Approximate values from a learned model for real and hypothetical materials:

1. melt-quenched amorphous Te56Ge25As19: ML-r²SCAN+rVV10 (remark: a learned potential made the glass) elastic modulus (E) 22 GPa
2. melt-quenched amorphous HfO2-Nb2O5-ZrO2 (molar ratio 55:25:20): ML-r²SCAN+rVV10 (remark: a learned potential made the glass) elastic modulus (E) 113 GPa